Estimates from a network trained on simulations for possibly hypothetical materials (not simulated directly)

a film of Pd(100) on HoMg(100) was studied in ML-r2SCAN+rVV10 (remark: this method failed a lab check), where its work of separation equals 4.72 J/m².
Within ML-r2SCAN+rVV10, a film of AuZn(111) on Pr2O2Te(103) (remark: this method failed a lab check) is found to have a work of separation of 1.22 J/m².
Within ML-r2SCAN+rVV10, Pm-3m KZnF3(110) on P4mm BaTiO3(100) (remark: this method failed a lab check) is found to have a work of separation of 1.09 J/m².
a film of NdN(100) on GaAs(110) was studied in ML-r2SCAN+rVV10 (remark: this method failed a lab check), where its work of separation equals 0.68 J/m².